# Output of a DFT surrogate for possibly hypothetical materials

[ML-DFT-r2SCAN] orthorhombic Ir3Rh (space group No. 38), (100) facet: adsorption energy of F by r2SCAN = 0.10 eV
[ML-RPBE] monoclinic Sc3Ti18Sn19 (space group No. 8), (001) facet: adsorption energy of H by RPBE = -0.30 eV
[ML-RPBE] tetragonal Al4PdGa (space group No. 124), (211) facet: adsorption energy of H by RPBE = -0.10 eV
[ML-RPBE] Y3Al7 (space group C2/m), (510) surface: adsorption energy of H by RPBE = -0.57 eV
[an ML model of the study of adsorption in HSE06+D4 (starting from r2SCAN's structures)] hexagonal Sc5N6 (space group No. 193), (10-12) facet: adsorption energy of CO by HSE06+D4 = -2.11 eV
[ML-RPBE] orthorhombic SmGa (space group No. 63), (010) facet: adsorption energy of N by RPBE = -0.87 eV
[ML-DFT-r2SCAN] tetragonal Ti2NbIn (space group No. 123), (110) facet: adsorption energy of S by r2SCAN = -3.66 eV
[an ML model of the study of adsorption in HSE06 (starting from r2SCAN's structures)] monoclinic Mg3Zn7 (space group No. 12), (001) facet: adsorption energy of H by HSE06 = 0.23 eV
[ML-RPBE] Al13Ba3 (space group Fd-3m), (110) surface: adsorption energy of H by RPBE = -0.31 eV
[ML-RPBE] YPt3 (space group P63/mmc), (0001) surface: adsorption energy of OOH by RPBE = 2.92 eV
[an ML model of the study of adsorption in HSE06+D4 (starting from r2SCAN's structures)] monoclinic SnO2(N2O4) (space group No. 14), (101) facet: adsorption energy of N by HSE06+D4 = 2.85 eV
[ML-RPBE] orthorhombic YIrAl (space group No. 62), (210) facet: adsorption energy of H by RPBE = -0.50 eV
[an ML model of the study of adsorption in HSE06 (starting from r2SCAN+rVV10's structures)] La6SbAs3Te2 (space group C2/m), (133) surface: adsorption energy of HCOO by HSE06 = -2.64 eV
[an ML model of the study of adsorption in HSE06 (starting from r2SCAN's structures)] HfTaMoP (space group C2/m), (001) surface: adsorption energy of O by HSE06 = -2.53 eV
[ML-RPBE] TaPdPt2 (space group P21/m), (010) surface: adsorption energy of N by RPBE = -0.13 eV
[ML-DFT-r2SCAN] MnNiAl2 (space group P4/mmm), (102) surface: adsorption energy of H by r2SCAN = -0.56 eV